# Estimates from a network trained on simulations for materials that may not exist (not first-principles results)

ML-r2SCAN+D4 run on La7Ga13NiBi2Pt in P4/nmm, #129 finished: shear modulus = 36 GPa
ML-r2SCAN with HSE06 band edges run on CaV2O6 in C2/m, interstitial O (remark: further charges may be stable) finished: transition level above valence band (+1/0) = 1.7 eV